# A fitted model's guesses

ML-r2SCAN+rVV10 gives HfN(100) (Fm-3m) on a Cu2CdGeSe4(001) (I-42m) substrate (remark: this method failed a lab check) a work of separation of 1.62 J/m².

ML-r2SCAN+rVV10 gives NdPt2(100) (Fd-3m) on a Sr3SnO(100) (Pm-3m) substrate, coincidence cell 3 (remark: this method failed a lab check) a work of separation of 2.06 J/m².

ML-r2SCAN+rVV10 gives YIr2(111) (Fd-3m) on a SrSi6N8(010) (Imm2) substrate (remark: this method failed a lab check) a work of separation of 2.98 J/m².

ML-r2SCAN+rVV10 predicts that BaMoO3(111) (Pm-3m) on a Co2FeAl(111) (Fm-3m) substrate, coincidence cell 4 (remark: this method failed a lab check) has a work of separation of 3.52 J/m².

ML-r2SCAN+rVV10 gives Ta3B2(100) (P4/mbm) on a Bi2Se3O10(100) (C2/c) substrate (remark: this method failed a lab check) a work of separation of 4.32 J/m².

ML-r2SCAN+rVV10 predicts that MoTe2(0001) (P63/mmc) on an Al(111) (Fm-3m) substrate (remark: this method failed a lab check) has a work of separation of 0.50 J/m².

ML-r2SCAN+rVV10 gives LaSn3(100) (Pm-3m) on an AlGa3N4(010) (Cm) [wurtzite (11-20)] substrate (remark: this method failed a lab check) a work of separation of 1.58 J/m².

ML-r2SCAN+rVV10 predicts that Na(100) (Im-3m) on a PdS2(001) (Pbca) substrate (remark: this method failed a lab check) has a work of separation of 0.96 J/m².

ML-r2SCAN+rVV10 predicts that R-3m KBiS2(10-14) on I-42d CuAlTe2(110) (remark: this method failed a lab check) has a work of separation of 0.52 J/m².

ML-r2SCAN+rVV10 predicts that P4/nmm AcOBr(001) on Ima2 Ba2In2O5(100) (remark: this method failed a lab check) has a work of separation of 0.72 J/m².

ML-r2SCAN+rVV10 gives Ca2PI(10-11) (R-3m) on a ZnO(11-20) (P63mc) substrate (remark: this method failed a lab check) a work of separation of 0.87 J/m².

ML-r2SCAN+rVV10 gives AuSn(10-11) (P63/mmc) on a NdSe(100) (Fm-3m) substrate (remark: this method failed a lab check) a work of separation of 1.59 J/m².

ML-r2SCAN+rVV10 predicts that MoSi2(001) (I4/mmm) on a LiC(101) (Immm) substrate (remark: this method failed a lab check) has a work of separation of 1.02 J/m².

ML-r2SCAN+rVV10 gives I4/m Hf5Te4(110) on Fm-3m NaBr(100), fit 2 (remark: this method failed a lab check) a work of separation of 0.29 J/m².

ML-r2SCAN+rVV10 predicts that Fd-3m Bi2Ru2O7(111) on Fm-3m TaC(100) (remark: this method failed a lab check) has a work of separation of 2.08 J/m².

ML-r2SCAN+rVV10 gives Th3N4(0001) (R-3m) on a Ge2Sb2Te5(0001) (P-3m1) substrate (remark: this method failed a lab check) a work of separation of 0.42 J/m².